Calculated results with some random noise added

We ran approximate HSE06 on the B_Ge-B_Ge associate in zinc-blende Si0.5Ge0.5 (ordered alloy) and found that its binding energy (positive if they attract) (Fermi level at the valence band's top) is -0.16 eV.